Estimated by a model fitted to DFT

With ML-predicted HSE06, we obtain for a single C atom replacing N as a nearest neighbour of a single K interstitial in hexagonal GaN (remark: shallow levels aren't counted) a transition level below conduction band (+1/0) of 2.82 eV.
Calculations on a single K atom replacing Al and a single Cl atom replacing As on neighbouring sites in zinc-blende AlAs [F-43m] with surrogate HSE06 (remark: shallow levels aren't counted) yield a -1/-2 level below the conduction band minimum of 0 eV.
With estimated HSE06, we obtain for Al on Zr's site next to P on Zr's site in baddeleyite (ZrO2) (remark: shallow levels aren't counted) a ε(+3/+2) measured down from the conduction band edge of 5.05 eV.
Calculations on a complex of substitutional oxygen on the nitrogen sublattice and an extra, interstitial chromium atom in β-Si3N4 [P63/m] with ML-estimated HSE06 (remark: shallow levels aren't counted) yield a transition level below conduction band (+1/0) of 2.59 eV.
Calculations on C on O's site next to interstitial Cu in wurtzite ZnO with ML-predicted HSE06 (remark: shallow levels aren't counted) yield an energy of the +1/0 transition below the conduction band bottom of 0.94 eV.
With surrogate HSE06, we obtain for a Li interstitial beside B in place of one Hf atom in monoclinic HfO2 [P21/c] (remark: shallow levels aren't counted) a transition level below conduction band (0/-1) of 0.86 eV.
With ML-predicted HSE06, we obtain for S on Si's site next to interstitial Li in c-Si (remark: shallow levels aren't counted) a E_C − ε(+1/0) of 0.09 eV.
With ML-predicted HSE06, we obtain for C on Te's site next to P on Te's site in ZnTe [F-43m] (remark: shallow levels aren't counted) a -1/-3 level below the conduction band minimum of 1.56 eV.
Calculations on Sb substituting for B beside a La_B substitution in bulk hexagonal BN with ML-HSE06 (remark: shallow levels aren't counted) yield a ε(-1/-2) measured down from the conduction band edge of 0.5 eV.
Calculations on Cu occupying one Mg site and one H atom in an interstitial position side by side in MgO [Fm-3m] with ML-HSE06 (remark: shallow levels aren't counted) yield a transition level below conduction band (0/-2) of 1.02 eV.
Calculations on Cd on the Si sublattice with the Cu_i defect as its nearest neighbour in α-quartz SiO2 with surrogate HSE06 (remark: shallow levels aren't counted) yield an energy of the 0/-1 transition below the conduction band bottom of 5.23 eV.
Calculations on the nearest-neighbour configuration of one N atom in place of a host O atom and Lu occupying one In site in InGaZnO4 [P2/m] (an ordered alloy) with ML-predicted HSE06 (remark: shallow levels aren't counted) yield a 0/-1 level below the conduction band minimum of 0.88 eV.